Surrogate-model predictions

{"formula": "NaCl(100)/Mg3Sb2(0001)", "xc": "ML-estimated r2SCAN+rVV10", "work of separation W_sep [J/m^2]": 0.48}
{"formula": "HoHg(111)/Pb(100)", "xc": "ML-estimated r2SCAN+rVV10", "work of separation W_sep [J/m^2]": 1.78}
{"formula": "Au(100)/SrHBr(001)", "xc": "ML-estimated r2SCAN+rVV10", "remark": "this method failed a lab check: work of separation", "work of separation W_sep [J/m^2]": 0.45}
{"formula": "Ca(111) on NbSi2(0001) (C40 structure)", "xc": "ML-estimated r2SCAN+rVV10", "remark": "this method has passed no lab check, and failed one on pairs that react", "work of separation W_sep [J/m^2]": 2.29}
{"formula": "CaHBr(001)/AlAs(110)", "xc": "ML-estimated r2SCAN+rVV10", "work of separation W_sep [J/m^2]": 0.24}
{"formula": "R-3m PdCoO2(01-15) on Pnma SrCaGe(001)", "xc": "ML-estimated r2SCAN+rVV10", "remark": "this method failed a lab check: work of separation", "work of separation W_sep [J/m^2]": 2.37}
{"formula": "CuAu(101) in contact with Al-terminated 211 MAX-structured Nb2AlC(0001)", "xc": "ML-estimated r2SCAN+rVV10", "remark": "this method has passed no lab check, and failed one on pairs that react", "work of separation W_sep [J/m^2]": 3.22}
{"formula": "Cu2SiS3(010)/BaO2(001)", "xc": "ML-estimated r2SCAN+rVV10", "work of separation W_sep [J/m^2]": 1.18}